ML estimates for known or invented materials (not simulated directly)

Within ML-r2SCAN+rVV10, cubic BaTe(100) with a cubic YB6(111) overlayer (remark: this method failed a lab check) is found to have a work of separation of 0.60 J/m2.

hexagonal CdS(11-20) with a hexagonal CdSe(10-10) overlayer was studied in ML-r2SCAN+rVV10 (remark: this method failed a lab check), where its work of separation equals 0.50 J/m2.

Fm-3m Ir2P(100) on F-43m GaAs(110) was studied in ML-r2SCAN+rVV10 (remark: this method failed a lab check), where its work of separation equals 3.30 J/m2.

cubic Nb3Sn(110) with a tetragonal Bi2O2Se(103) overlayer, lattice match 2 was studied in ML-r2SCAN+rVV10 (remark: this method failed a lab check), where its work of separation equals 3.35 J/m2.

Within ML-r2SCAN+rVV10, monoclinic ZrSe3(001) with a C40 NbGe2(10-10) overlayer (remark: this method failed a lab check) is found to have a work of separation of 1.32 J/m2.

cubic CdTe(100) with a rhombohedral BiI3(0001) overlayer was studied in ML-r2SCAN+rVV10 (remark: this method failed a lab check), where its work of separation equals 0.20 J/m2.

cubic LiBr(100) with a cubic YSe(100) overlayer was studied in ML-r2SCAN+rVV10 (remark: this method failed a lab check), where its work of separation equals 0.35 J/m2.

monoclinic MgV2O6(201) with a MAX-phase Zr2InN(0001) overlayer was studied in ML-r2SCAN+rVV10 (remark: this method failed a lab check), where its work of separation equals 4.07 J/m2.